Machine-learning estimates for materials that may not exist (not simulated directly)

ML-r²SCAN run on BiYO3 (R-3, no. 148) (remark: without LO-TO splitting) finished: top zone-centre optical mode = 590 cm^-1
ML-r²SCAN run on GdTa3O9 (P-1, no. 2) (remark: without LO-TO splitting) finished: top zone-centre optical mode = 924 cm^-1
ML-r²SCAN+rVV10 run on Hg2Bi2Sb3P (C2, no. 5) (remark: without LO-TO splitting) finished: top zone-centre optical mode = 308 cm^-1
ML-r²SCAN+U run on LiLa4CoO8 (Cmmm, no. 65) (remark: without LO-TO splitting) finished: top zone-centre optical mode = 723 cm^-1